Machine-learning estimates, not calculations

Calculations on the Re_C-P_Si associate in 3C-carborundum with ML-estimated DFT-HSE06 (remark: shallow levels aren't counted) yield a (2+/3+) CTL above the VBM of 0.62 eV.